Estimates, from a fitted model

# ML-estimated band gap [eV]
Nd2Se0.9Te2.1 1.10
Na2NiTi3S8 (sodium nickel titanium sulfide) 0.72
MgIrO3 0.50
KH0.75F0.25 5.23
Pb0.46Sn0.54Se (lead tin selenide) 0.22
Li2ZnGe3S8 3.25
Mg0.59Zn0.41O (magnesium zinc oxide) 5.29
S3Sb 1.87
Mn2GeSe6 (P-3m1, trigonal) 1.14
Sn0.89Fe0.11O2 (tin iron oxide) 3.57
Pr3CoO6 (praseodymium cobalt oxide) 1.96
ZrTa8C3Se16 0.22
Sr4Se10Pt3 1.03
In4Pb0.95Sr0.05S7 (indium lead strontium sulfide) 1.80
Mg2Ga2S5 (magnesium gallium sulfide) (P-3m1, trigonal) 3.35
Na2Ho4Al2GeS12 2.95
Na2AgO2 1.42
Sr3FeScO6 (strontium iron scandium oxide) 2.35
CdYb2O4 (cadmium ytterbium oxide) 4.11
Zn0.92Cd0.08O (zinc cadmium oxide) (P63mc, hexagonal) 3.00
Al0.54Ga0.46N 4.63
Y3WO6Cl3 3.67
TiV3O6 0.13
CuSi3P3 1.40
Ca(Ag2SO4)2(AgSO4)2 3.94
LaZnSeS 2.21
Sn2Lu2Te2Se3 0.66
CuMoS4 (copper molybdenum sulfide) 1.33
Eu3Ag2Ge1.85Si0.15Se8 1.99
YAsTi2O8 3.83
Eu0.85Sr0.15Cd2P2 1.25
N0.95C0.05 7.01